Please note that all values here are machine-learned estimates of the indicated method's results, not actual calculations or measurements. Some random noise has been added.

Estimated r²SCAN predicts the bulk-to-interface segregation energy for an extra Ti atom between lattice sites sitting between the ScRh3 film and the SiGe(001) surface (remark: an idealized interface) to be -2.3 eV.
At the estimated r²SCAN level, the segregation energy per atom (most stable interface position minus a position inside the semiconductor) for an extra O atom between lattice sites at the interface between TaPt2 (relaxed from COD 1523693) and Si(001) (remark: an idealized interface) is -0.6 eV.
For reference, the estimated r²SCAN interface segregation energy (lowest-energy interface site minus semiconductor bulk site) for an interstitial O atom at the interface of Si(001) with an overlayer of amorphous TaYO4 (remark: an idealized interface; a learned potential made the glass) is -1.3 eV.
The estimated r²SCAN functional places the segregation energy (best interface site versus semiconductor bulk, negative values favour pile-up) for Se substituting for Ge at the interface between ScCu2Ga and Ge(001) (remark: an idealized interface) at -2.8 eV.
For a system consisting of one Nb atom in an interstitial position at the Si(110) face beneath a layer of Hf (hcp) (remark: an idealized interface), the estimated r²SCAN segregation energy (final minus initial energy as the dopant leaves the semiconductor interior for the best interface site) is -2.9 eV.
Note that the estimated r²SCAN bulk-to-interface transfer energy (dopant energy at the best interface site minus that in the semiconductor) for the ErAs/Ge(110) interface with substitutional Sb (remark: an idealized interface) is about -1.63 eV.
Our estimated r²SCAN estimate of the segregation energy (final minus initial energy as the dopant leaves the semiconductor interior for the best interface site) for B substituting for Ge at the junction of Pt3Sn and Ge(001) (remark: an idealized interface) is -0.2 eV.
Modelling S occupying one Si site at the amorphous Al2O3/Si3Ge(001) interface (remark: an idealized interface; a learned potential made the glass) with estimated r²SCAN, one finds that the interfacial dopant segregation energy is -1.4 eV.
For reference, the estimated r²SCAN bulk-to-interface transfer energy (dopant energy at the best interface site minus that in the semiconductor) for the N-on-Si substitution at the buried interface of Ti5Sn3-covered Si(111) (remark: an idealized interface) is -3.0 eV.
For N at a site normally held by Si at the Ca2N/Si(111) interface (remark: an idealized interface), the interfacial segregation energy (energy at the preferred interface site, taking the semiconductor interior as zero) at the estimated r²SCAN level of theory is -1.9 eV.
If you need the dopant segregation energy for one O atom in an interstitial position at the Cr (bcc)/Ge(111) interface (remark: an idealized interface), estimated r²SCAN gives -0.9 eV.
Estimated r²SCAN | Yb on SiGe(110) with an extra Pd atom between lattice sites at the interface (remark: an idealized interface) | segregation energy (best interface site versus semiconductor bulk, negative values favour pile-up) | -2.0 eV
The segregation energy (minimum dopant energy over interface sites minus its energy within the semiconductor) obtained with estimated r²SCAN for interstitial vanadium placed at the Ni2In3-on-Si(001) interface (remark: an idealized interface) is about -1.6 eV.
The entry for Te at a site normally held by Ge at the boundary between Ge(110) and a film of TiSi2 (remark: an idealized interface) records the estimated r²SCAN segregation energy (negative when the best interface site is more stable than a site inside the semiconductor) as -2.1 eV.
